crystal, space group, functional, DOS effective mass m*_DOS (holes) [m0]
Ti2Mn3Nb5Tl30Te40, P-43m, ML-r²SCAN+rVV10, 2.11